# Neural-network predictions (not calculations)

[ML-r²SCAN+rVV10] Hg2Zn3Te5Se in P2_1/c, No. 14: gap slope with pressure = 40 meV/GPa
[ML-r²SCAN+rVV10] GaCd2NaTe2S2 in Cm, No. 8: universal anisotropy index = 1.42
[ML-r²SCAN+rVV10] MoTaTlS4 in Cmcm, No. 63: volume = 21.7 Å³/atom
[ML-r²SCAN+rVV10 and r²SCAN] PrTeS in C2/m: highest polar longitudinal frequency = 292 cm-1